Estimates for ideal, clean interfaces

Calculations on cubic ZrRu(100) deposited on cubic ThGe(100) with ML-predicted r2SCAN+rVV10 yield a W_sep of 3.77 J/m^2. Calculations on orthorhombic K2PtS2(011) deposited on orthorhombic GeSe(001) with ML-predicted r2SCAN+rVV10 yield a W_sep of 0.31 J/m^2. With ML-predicted r2SCAN+rVV10, we obtain for rhombohedral RbSmSe2(0001) deposited on rhombohedral B(10-11) a W_sep of 0.57 J/m^2. With ML-predicted r2SCAN+rVV10, we obtain for cubic Bi2Ir2O7(110) deposited on hexagonal Ti5Si3(10-10) a W_sep of 5.39 J/m^2. With ML-predicted r2SCAN+rVV10, we obtain for orthorhombic CaAg(001) deposited on cubic V3Ge(110) a W_sep of 2.32 J/m^2. With ML-predicted r2SCAN+rVV10, we obtain for cubic Ir(111) deposited on orthorhombic BaPdS2(110) (remark: this method failed a lab check: work of separation) a W_sep of 1.72 J/m^2. With ML-predicted r2SCAN+rVV10, we obtain for Pm-3m KZnF3(110) on Pnma LaRhO3(001) a W_sep of 2.06 J/m^2. Calculations on Ni(111) on NbSi2(0001) (C40 structure) with ML-predicted r2SCAN+rVV10 (remark: this method has passed no lab check, and failed one on pairs that react) yield a W_sep of 4.53 J/m^2. Calculations on Pm-3m VIr3(100) on Cmcm ZrSi2(001) with ML-predicted r2SCAN+rVV10 yield a W_sep of 4.82 J/m^2. With ML-predicted r2SCAN+rVV10, we obtain for trigonal Co2AlSi2(0001) deposited on trigonal Sb2Te(0001) a W_sep of 0.69 J/m^2. With ML-predicted r2SCAN+rVV10, we obtain for P31c Ge3N4(10-10) on Fd-3m MgAl2O4(110) a W_sep of 2.41 J/m^2. Calculations on hexagonal TaGe2(10-10) deposited on orthorhombic Ti2Se(100) with ML-predicted r2SCAN+rVV10 yield a W_sep of 3.31 J/m^2. Calculations on hexagonal AlTi4N3(0001) deposited on orthorhombic Cu3Al(100) with ML-predicted r2SCAN+rVV10 yield a W_sep of 4.27 J/m^2. With ML-predicted r2SCAN+rVV10, we obtain for cubic LiZnN(110) deposited on cubic ZnRh2O4(110) a W_sep of 2.23 J/m^2. Calculations on Pm-3m Ti3InN(100) on Pnnm FeSe2(101) with ML-predicted r2SCAN+rVV10 (remark: this method failed a lab check: work of separation) yield a W_sep of 2.7 J/m^2. Calculations on P63/mmc SrAgP(0001) on C2/c CaGa4O7(20-1) with ML-predicted r2SCAN+rVV10 yield a W_sep of 2.17 J/m^2. With ML-predicted r2SCAN+rVV10, we obtain for Pt(001) on Sc-ended ScB2(11−21) (aluminium diboride structure) (remark: this method has passed no lab check, and failed one on pairs that react) a W_sep of 4.5 J/m^2. With ML-predicted r2SCAN+rVV10, we obtain for monoclinic Ni3Sn4(100) deposited on tetragonal ThOSe(001) (remark: this method failed a lab check: work of separation) a W_sep of 1.25 J/m^2. Calculations on tetragonal Co2B(101) deposited on monoclinic TaAs2(20-1) with ML-predicted r2SCAN+rVV10 yield a W_sep of 2.78 J/m^2. With ML-predicted r2SCAN+rVV10, we obtain for monoclinic Y2GeO5(10-1) deposited on cubic BaSe(100) a W_sep of 1.06 J/m^2. Calculations on tetragonal YSi2(103) deposited on tetragonal MoSi2(001) with ML-predicted r2SCAN+rVV10 yield a W_sep of 2.12 J/m^2. With ML-predicted r2SCAN+rVV10, we obtain for cubic SrTl(110) deposited on hexagonal Ti3Se4(10-10) a W_sep of 1.1 J/m^2. With ML-predicted r2SCAN+rVV10, we obtain for hexagonal Ta4AlC3(0001) deposited on cubic YPt2(100) a W_sep of 4.11 J/m^2. Calculations on Pnma SrCO3(100) on P41212 SiO2(101) with ML-predicted r2SCAN+rVV10 yield a W_sep of 2.44 J/m^2. With ML-predicted r2SCAN+rVV10, we obtain for orthorhombic TiGe2(001) deposited on cubic CoSi(100) a W_sep of 2.82 J/m^2. With ML-predicted r2SCAN+rVV10, we obtain for R-3c Al2O3(01-12) on Fm-3m Na2Te(110) a W_sep of 0.5 J/m^2. Calculations on cubic NaI(100) deposited on orthorhombic CaPtO3(011) with ML-predicted r2SCAN+rVV10 yield a W_sep of 0.72 J/m^2. With ML-predicted r2SCAN+rVV10, we obtain for hexagonal YCu5(0001) deposited on trigonal Ge2As2Te5(0001) (remark: this method failed a lab check: work of separation) a W_sep of 1.47 J/m^2. With ML-predicted r2SCAN+rVV10, we obtain for tetragonal Ta3B2(100) deposited on cubic TaC(100) a W_sep of 4.35 J/m^2. Calculations on Pnma Sn2S3(001) on Pnma PbCl2(001) with ML-predicted r2SCAN+rVV10 yield a W_sep of 0.25 J/m^2. Calculations on P42/mnm IrO2(110) on I4/mmm K2HgO2(001) with ML-predicted r2SCAN+rVV10 (remark: this method failed a lab check: work of separation) yield a W_sep of 0.66 J/m^2. With ML-predicted r2SCAN+rVV10, we obtain for Fm-3m HfC(100) on P6322 Ni3N(0001) a W_sep of 3.47 J/m^2.